Machine-learning estimates

Ag(PH3)2Br (C2/c) was studied in ML-r2SCAN+rVV10 and r2SCAN, where its intensity of the strongest IR band equals 398 km/mol.
Zn2(TiO3)F2 (Pnma) (calculated at 300 K) was studied in ML-r2SCAN, where its LTC along the c-axis equals 2.6 W/(m K).
Within ML-r2SCAN + SOC, Ti12H28Cs2MgN12O22 (P-1) is found to have a conduction band spin splitting parameter α_c of 0.000 eV Å.
Within ML-HSE06, Ba5SrS6 (C2/m) is found to have a birefringence Δn of 0.00.
CaCuSi3 (I4mm) was studied in ML-r2SCAN, where its ε_2 at 633 nm equals 23.
Within ML-r2SCAN+rVV10 shifted to the HSE06 gap, RbSb3Se2Br8 (P-1) is found to have a photon energy at which the direct absorption coefficient reaches 10 μm⁻¹ of 3.0 eV.
pentatantalum trisilicide (P6_3/mcm) was studied in ML-r2SCAN, where its 11 component of the elastic stiffness tensor in Voigt notation equals 393 GPa.
DyLuMo2BrClO8 (P-1) was studied in ML-r2SCAN shifted to the HSE06 gap, where its birefringence at 589 nm equals 0.11.